Q: What does ML-r2SCAN+rVV10 give for Rh4Sc3Te4Y (space group P-43m, #215) (temperature: 300)?
A: The average lattice thermal conductivity κL at 300 K without isotope scattering (Boltzmann transport equation, r2SCAN) is 7.1 W m-1 K-1.

Task: estimate the ML-r2SCAN+rVV10 result for CdP2Rb2Sr (space group Pmc2_1, #26).
Answer: mh* 0.85 mₑ

Q: What does ML-r²SCAN give for Be2H2LiP (space group P2_1/m, #11)?
A: The electron effective mass is 0.64 mₑ.

Task: estimate the ML-r2SCAN and r2SCAN+rVV10 result for InMgPTe (space group Pmn2_1, #31).
Answer: static dielectric constant 9.9